Machine-learning estimates, not calculations

ML-predicted HSE06 predicts that N on O's site next to a vacancy of O in monoclinic HfO2 has a binding energy (positive if they attract) (Fermi level at the conduction band's bottom) of -0.22 eV.
ML-estimated HSE06 predicts that Ge on Ga's site next to K on Ga's site in wurtzite GaN (P63mc) has a fixed-charge binding energy for Ge_Ga(+1) + K_Ga(-1) → Ge_Ga–K_Ga(0) of 0.76 eV.
ML-estimated HSE06 gives Li on the Al site next to a missing O atom in α-Al2O3 a binding energy of the neutral pair of 7.49 eV.
ML-predicted HSE06 predicts that the nearest-neighbour pair of the V_C defect and an interstitial Co atom in 4H-SiC (P63mc) has an energy gain upon v_C(0) + Co_i(0) → v_C–Co_i(0) of 3.09 eV.